Surrogate-model predictions

Task: estimate the estimated r²SCAN+rVV10 result for Fm-3m BaS(100) on Amm2 BaTiO3(100).
Answer: work of separation 0.76 J/m²

Task: estimate the estimated r²SCAN+rVV10 result for Nb₃S₄(112̄0) on a CrO₂(110) substrate.
Answer: work of separation 0.9 J/m²

Q: What does estimated r²SCAN+rVV10 give for NiAl(111) on a Ni₃Sn₄(100) substrate?
A: The work of separation is 3.39 J/m².

Task: estimate the estimated r²SCAN+rVV10 result for bcc W(111) on a ZrRu(110) substrate.
Answer: work of separation 4.22 J/m²